Values estimated by a neural network for possibly hypothetical materials.

With ML-r2SCAN+rVV10, we obtain for non-crystalline Hf26.5Zr6.7Al2.1O55N9.7 (remark: a learned potential made the glass) a formation energy relative to the pure elements of -3.37 eV atom⁻¹.

Calculations on GaAs/InAs on InP(001) with ML-HSE06 + SOC (remark: this method failed a lab check) yield a VBO (first layer − the second layer) of 0.01 eV.

With ML-HSE, we obtain for a (001)-oriented surface of CuMgO8S2 (P21/c, #14) (from the bulk band edges) a valence band maximum below the vacuum level of 9.56 eV.

Calculations on Br9Gd6NSb2 (P-1, #2) with ML-r2SCAN+rVV10 (remark: without LO-TO splitting) yield a maximum zone-center phonon frequency (no LO-TO splitting) of 455 1/cm.

Calculations on 4H-SiC(0001) with a ReSi overlayer with ML-r2SCAN with HSE06 band edges (remark: this method failed a lab check) yield an n-SBH of 1.31 eV.

Calculations on an orthorhombic KAs(001)/MgAs2O6(100) (P42/mnm) junction with ML-r2SCAN+rVV10 with HSE06 band edges yield a VBO (film − the substrate) of 3.15 eV.

With an ML model of a dielectric-dependent hybrid + SOC, we obtain for β-Al0.25Ga1.75O3/β-Al1.25In0.25Ga0.5O3 on β-Al0.75Ga1.25O3(−201) (remark: this method failed a lab check) a CBO (second layer − the first layer) of 0.58 eV.

Calculations on AlN(000-1) with a GdB2 overlayer with ML-r2SCAN with HSE06 band edges (remark: this method failed a lab check; 4f levels left out) yield an n-SBH of 1.94 eV.

Calculations on the junction between In0.1875Ga0.8125As and GaAs grown on ZnS0.5Se0.5(001) with ML-HSE06 + SOC (remark: this method failed a lab check) yield a VBO (first layer − the second layer) of 0.08 eV.

Calculations on the (-111) surface of Ga27As25N2 (P1) with ML-RPBE yield an O adsorption energy (RPBE) of 0.74 eV.

Calculations on Fe/Sr site exchange in Fe14O33Sr12 (I-4, #82) (charge: 0) with ML-r2SCAN+U yield a formation energy of a close antisite pair of 2.77 eV.

With ML-r²SCAN, we obtain for a crystalline CaNb/a-HfO2 gate stack (remark: a learned potential made the glass; this method failed a lab check) an EWF of 3.30 eV.

With ML-r²SCAN, we obtain for La6CeTi2N10 (P2/m) a ΔEf of -1.62 eV atom⁻¹.

Calculations on a (001)-oriented surface of CrSb (P-1, #2) with ML-RPBE yield a Cl adsorption energy (RPBE) of -0.94 eV.

With ML-r2SCAN+U, we obtain for Tl2UO4 (Cmce) a shear modulus of elasticity of 18.1 GPa.

Calculations on LaTe on AlN(0001) with ML-r2SCAN with HSE06 band edges (remark: this method failed a lab check) yield an n-SBH of 0.90 eV.

With ML-r²SCAN, we obtain for AcH6Rh (R-3m, #166) a low-frequency dielectric constant of 15.7.

Calculations on YCo2H (R-3m) with ML-r²SCAN yield an estimated VBM–CBM gap of 0.00 eV.

With ML-G0W0 with spin-orbit coupling, we obtain for Be2I3S (P21/c, #14) an estimated VBM–CBM gap of 4.70 eV.

Calculations on Zr2Co on ZnS(001) with ML-r2SCAN with HSE06 band edges (remark: this method failed a lab check) yield an n-SBH of 0.97 eV.

Calculations on As2Au2BaSrTe2 (R-3m, #166) with ML-DD-r2SCANH with spin-orbit coupling yield an estimated VBM–CBM gap of 0.50 eV.

Calculations on a (11-20)-oriented surface of AuIn6Mg3Sn2 (P3m1, #156) with ML-r²SCAN yield an E_vac − EF of 4.02 eV.

With ML-r2SCAN with HSE06 band edges, we obtain for InGaP2(001) with a Ni4B3 overlayer (remark: this method failed a lab check) an n-SBH of 0.83 eV.

With ML-r²SCAN, we obtain for a (0001)-oriented surface of PS3V (R-3, #148) a valence band maximum below the vacuum level of 5.64 eV.

With ML-r2SCAN with HSE06 band edges, we obtain for H-terminated diamond(110) with a WB overlayer (remark: this method failed a lab check) an n-SBH of 4.91 eV.

With ML-RPBE, we obtain for a (10-11)-oriented surface of AgCu3MgN4Sr3 (R-3m, #166) a H adsorption energy (RPBE) of -0.59 eV.

With ML-r2SCAN+rVV10, we obtain for I-42d MgSiAs2(101) on Ia-3 La2O3(110) (remark: this method failed a lab check) a W_sep of 1.14 J/m^2.

Calculations on the junction between BaZrO3 and PbSnO3 grown on Ba0.5Pb0.5TiO3(001) with an ML model of a dielectric-dependent hybrid + SOC (remark: this method failed a lab check) yield a CBO (second layer − the first layer) of -1.30 eV.

Calculations on LaScSe6Y2 (P21/m, #11) with ML-r2SCAN+rVV10 yield a ΔEf of -2.17 eV atom⁻¹.

Calculations on GeMo2O6 (C2/m, #12) with ML-r²SCAN yield an estimated VBM–CBM gap of 0.08 eV.

Calculations on CoCu2O5Se (C2/m, #12) with ML-r2SCAN+U (remark: without LO-TO splitting) yield a maximum zone-center phonon frequency (no LO-TO splitting) of 767 1/cm.

With ML-r2SCAN+rVV10, we obtain for VTe2/Bi2Se3 monolayer an unrelaxed separation energy per unit area of 0.26 J/m^2.